Please note that all values here are machine-learned estimates of the indicated method's results, not actual calculations or measurements. Some random noise has been added.

Within ML-predicted DFT (r2SCAN), the bulk-to-interface segregation energy for an interstitial Sc atom at the a-Al<sub>2</sub>O<sub>3</sub>/Si<sub>3</sub>Ge(001) interface (remark: an idealized interface; a learned potential made the glass) comes to -4.7 eV.
In ML-predicted hybrid DFT (HSE06), the pairing energy (neutral pair from neutral constituents, energy cost of separating the pair) associated with a complex of W in an interstitial position and a vacant Ce site (W_{i}–Va_{Ce}) in fluorite CeO2 is about 7.8 eV.
With ML-predicted hybrid DFT (HSE06), the Eb (positive if bound) for neutral pair from neutral constituents for a Fe interstitial neighboring a Cl substitutional on O in B4 ZnO is -0.48 eV.
In ML-predicted DFT (r2SCAN), the solute segregation energy (energy with the dopant at its preferred interface site less that with it in the semiconductor) associated with one H atom in an interstitial position at the buried interface of Ga-covered SiGe(001) (remark: an idealized interface) is -1.0 eV.
With ML-predicted DFT (r2SCAN), the segregation energy (dopant energy at the best interface site minus that inside the semiconductor) for interstitial S at an interface site in the a-ErLaO<sub>3</sub>/Si(001) stack (remark: an idealized interface; a learned potential made the glass) is -1.70 eV.
At the ML-predicted hybrid DFT (HSE06) level, the total binding energy (energy released on assembling the neutral cluster from isolated neutral defects) for the vacancy-centred In2SeV cluster in Si-I is 6.3 eV.
The table lists the ML-predicted DFT (r2SCAN) dopant segregation energy (positive if the dopant prefers the semiconductor interior to every interface site) for the Na interstitial at the Ti<sub>3</sub>Ir/Si(110) interface (remark: an idealized interface) as about -0.7 eV.
ML-predicted DFT (r2SCAN) | a substitutional Zn atom at the NiSi (MnP type)/Ge(001) interface (remark: an idealized interface) | segregation energy | -0.7 eV
ML-predicted DFT (r2SCAN) segregation energy (minimum dopant energy over interface sites minus its energy within the semiconductor) for a single S interstitial at an interface site in the Pd/SiGe(110) stack (remark: an idealized interface): -1.7 eV.
Evaluating the binding energy of the complex (> 0 is attractive) for neutral defects for substitutional Cr neighboring an interstitial Hf atom in α-Ge with ML-predicted hybrid DFT (HSE06) gives 2.51 eV.
The table lists the ML-predicted hybrid DFT (HSE06) binding energy (positive if they attract) (between neutral defects) for C_i-Mn_Si in diamond cubic Si as 2.4 eV.
Method: ML-predicted r2SCAN+rVV10; property: relaxed work of separation; structure: a film of Ce(001) on anti-CdI2-structured Ta<sub>2</sub>C(01-12) with H at a dose of 2.7e14 cm^-2 at the interface (remark: this method has passed no lab check, and failed one on pairs that react); value: 3.24 J m-2.
The ML-predicted hybrid DFT (HSE06) data give the binding energy Eb (neutral defects, energy released on pairing) for H(Ge)–Feᵢ in zinc blende SiGe (an ordered alloy) as 3.1 eV.
Density functional theory with ML-predicted hybrid DFT (HSE06) puts the stepwise interstitial binding energy for a single Nb interstitial attached to a cluster of three Se substituted next to a vacancy in diamond-cubic germanium (Fd-3m) (remark: all defects neutral) at 2.0 eV.
Within the ML-predicted DFT (r2SCAN) approximation, the segregation energy (dopant energy at the best interface site minus that inside the semiconductor) for an interface between CoSi<sub>2</sub> (fluorite type) and SiGe(001) containing an extra O atom between lattice sites (remark: an idealized interface) takes the value about -1.0 eV.
